Crystal  Symmetry  Method  Predicted Eg^dir (with SOC) [eV]
C12H10CuIN4  P-1, #2  ML-r2SCAN+rVV10  1.7
ZrRe4Te2S6F3  F-43m  ML-HSE06  1.3
SbCl3F2  I-4, #82  ML-r2SCAN+rVV10  2.4
Ca3SiO  Pm-3m  ML-HSE06  0.3
K3VO2(CBi)4  P-1, #2  ML-HSE06  0.7
PtTeO5  C2/c, #15  ML-HSE06  2.1
BaGeN2  Cmce, #64  ML-GW (G0W0 from r2SCAN)  3.8
ordered CaTe0.75S0.25  R3m, #160  ML-r2SCAN+rVV10  2.7